Formula & Space group & System & Functional & Activation barrier for hopping [eV] \\
\hline
Mg$_{2}$C$_{3}$ & C2/m & Mg diffusing interstitially, ion charge: 2, path: the easiest & ML-r2SCAN on a learned potential's paths & 0.42 \\
CuDyCaSe$_{3}$ & P2$_{1}$/c & Cu diffusing interstitially, ion charge: 1, path: the easiest & ML-HSE06 on a learned potential's paths & 0.41 \\
AlAuBa & Pnma & Al vacancy (Va$_{Al}$) diffusion, path: the easiest & ML-r2SCAN on a learned potential's paths & 1.57 \\
NiAg$_{2}$Ba$_{2}$O$_{2}$Se$_{2}$ & I4/mmm & Ag diffusing interstitially, ion charge: 1, path: the easiest & ML-r2SCAN on a learned potential's paths & 0.01 \\
Y$_{4}$CN$_{2}$ & R$\bar{3}$m & N vacancy (Va$_{N}$) diffusion, path: the easiest & ML-r2SCAN on a learned potential's paths & 2.64 \\
Y3Lu5O12 & C2/m & Y migration by the vacancy mechanism, charge: 3, path: the easiest & ML-HSE06 on a learned potential's paths & 2.52 \\
ZnZrHf$_{3}$N$_{4}$ & Pna2$_{1}$ & Zn vacancy (Va$_{Zn}$) diffusion, path: the easiest & ML-r2SCAN on a learned potential's paths & 1.33 \\
TiDyO$_{3}$ & P2$_{1}$/c & Dy vacancy (Va$_{Dy}$) diffusion, ion charge: 3, path: the easiest & ML-r2SCAN+U on a learned potential's paths & 2.90 \\
TiSe & P-6m2 & Se migration by the vacancy mechanism, path: the easiest & ML-r2SCAN on a learned potential's paths & 2.90 \\
HgAg$_{2}$SiS$_{4}$ & Pmn2$_{1}$ & Ag vacancy (Va$_{Ag}$) diffusion, ion charge: 1, path: the easiest & ML-r2SCAN on a learned potential's paths & 0.42 \\
Sr2GeO4 & R-3 & Sr migration by the vacancy mechanism, charge: 2, path: the easiest & ML-HSE06 on a learned potential's paths & 1.04 \\
NaTaV$_{2}$O$_{8}$ & C2/m & Na vacancy (Va$_{Na}$) diffusion, ion charge: 2, path: the easiest & ML-r2SCAN on a learned potential's paths & 1.25 \\
MgO & P63mc & Mg migration by the vacancy mechanism, charge: 2, path: the easiest & ML-HSE06 on a learned potential's paths & 1.22 \\
PB$_{2}$ & P6/mmm & B vacancy (Va$_{B}$) diffusion, path: the easiest & ML-r2SCAN on a learned potential's paths & 1.90 \\
Sr5TaN5 & Pbcm & Sr migration by the vacancy mechanism, charge: 2, path: the easiest & ML-r2SCAN on a learned potential's paths & 1.01 \\
AgCd2AlS4 & Pmn21 & Ag migration by the vacancy mechanism, charge: 1, path: the easiest & ML-HSE06 on a learned potential's paths & 1.14 \\
Cs3IF2 & Immm & F migration by the vacancy mechanism, charge: -1, path: the easiest & ML-HSE06 on a learned potential's paths & 0.43 \\
Pb2Sn3O8 & C2/m & Pb migration by the interstitial mechanism, charge: 2, path: the easiest & ML-r2SCAN+rVV10 on a learned potential's paths & 0.44 \\
Cu$_{4}$Mg$_{16}$Se$_{5}$S$_{15}$ & R$\bar{3}$ & Se diffusing interstitially, path: the easiest & ML-r2SCAN on a learned potential's paths & 0.58 \\
La$_{3}$ReSb$_{4}$Mo$_{3}$O$_{23}$ & P$\bar{1}$ & Mo vacancy (Va$_{Mo}$) diffusion, ion charge: 2, path: the easiest & ML-r2SCAN on a learned potential's paths & 2.39 \\
Pt$_{4}$BaSi$_{12}$ & P2$_{1}$/m & Ba vacancy (Va$_{Ba}$) diffusion, path: the easiest & ML-r2SCAN on a learned potential's paths & 3.34 \\
KNb3O8 & C2/c & K migration by the interstitial mechanism, charge: 1, path: the easiest & ML-r2SCAN on a learned potential's paths & 0.90 \\
Cu$_{2}$SiS$_{3}$ & Cmc2$_{1}$ & Cu diffusing interstitially, ion charge: 1, path: the easiest & ML-r2SCAN on a learned potential's paths & 0.10 \\
GaNaSe$_{2}$ & I$\bar{4}$2d & Na diffusing interstitially, ion charge: 1, path: the easiest & ML-r2SCAN on a learned potential's paths & 0.07 \\